These calculated values have been blurred a little, so none is exact

Calculations on calcium replacing lanthanum adjacent to strontium replacing lanthanum in rhombohedral lanthanum aluminium oxide in R-3c with approximate hybrid DFT (HSE06) yield a binding energy (E_F at the VBM, positive = bound) of 0.29 eV.
With approximate hybrid DFT (HSE06), we obtain for a substitutional platinum impurity adjacent to the silicon self-interstitial in elemental silicon (remark: Pt_Si–Si_i(+1) has rearranged away from the named sites) a binding energy ((Pt_Si–Siᵢ)⁺¹ from Pt_Si⁰ + Siᵢ⁺¹, positive = bound) of 3.27 eV.